Crystal & Space group & Method & Maximum magnetic moment on an individual atom [μB] \\
\hline
tetragonal F₄MgNi & I4/mcm, tetragonal & ML-GGA-PBEsol & 1.56 \\